ML estimates.

ML-r²SCAN run on NbFeC₂ [R-3m] finished: absorptive part of the interband relative permittivity at 0.75 eV = 43.7
ML-r²SCAN run on BaCa2Mg2 [P4/mmm] finished: absorptive part of the interband relative permittivity at 0.75 eV = 37.5
ML-r²SCAN run on Ti₂AlV₉Mo₆ [I4/mmm] finished: absorptive part of the interband relative permittivity at 0.75 eV = 75
ML-r²SCAN run on Ba2Rh2Sn [Pmmm] finished: absorptive part of the interband relative permittivity at 0.75 eV = 25.7